## Mn2W3N5(11-21) surface (space group P-6m2, #187)
ML-r²SCAN results
E_surf: 2.35 J/m^2

## Sc3ZrCu2(331) surface (space group Fd-3m, #227)
ML-r2SCAN+rVV10 results
E_surf: 1.72 J/m^2